| Crystal | Symmetry | Method | Result |
|---|---|---|---|
| NbTa2O7Br | No. 65 | ML-r²SCAN | hole mass 1.78 m_e |
| Ba3SbI3 | No. 214 | ML-r2SCAN+rVV10 | hole mass 4.0 m_e |
| SrCu7W8O32 | C2 | ML-r²SCAN | hole mass 7.4 m_e |
| MgZnTe2O7 | No. 40 | ML-r²SCAN | hole mass 2.72 m_e |
| GaKAs2O7 | No. 2 | ML-r²SCAN | hole mass 7.3 m_e |
| Li4Sn3O8 | R-3m | ML-r²SCAN | hole mass 3.03 m_e |
| H8C6Xe3N4 | No. 160 | ML-r2SCAN+rVV10, without spin-orbit coupling, averaged at 300 K, over all directions | mean hole mass 2.18 mₑ |
| KN2H6I | No. 15 | ML-r2SCAN+rVV10 | hole mass 3.8 m_e |
| C14Br10N2O4MoS4 | P-1 | ML-r2SCAN+rVV10 | hole mass 7.2 m_e |
| BiBe3LiSr4O10 | No. 4 | ML-r²SCAN | hole mass 6.1 m_e |
| Rb2PtBrCl5 | I4mm | ML-r2SCAN+rVV10 | hole mass 2.32 m_e |
| C14H14N2O | No. 2 | ML-HSE06 with spin-orbit coupling where it matters, averaged at 300 K, over all directions | mean hole mass in HSE06 7.9 mₑ |
| copper zinc indium oxide (Cu2ZnIn2O6) | No. 14 | ML-r²SCAN | hole mass 3.8 m_e |
| TiH6MnF10 | No. 14 | ML-r2SCAN+rVV10 | hole mass 28.2 m_e |
| copper(II) metaborate | No. 2 | ML-r2SCAN+U | hole mass 7.1 m_e |
| strontium manganese tungsten oxide (SrMnWO6) | No. 163 | ML-r2SCAN+U | hole mass 5.2 m_e |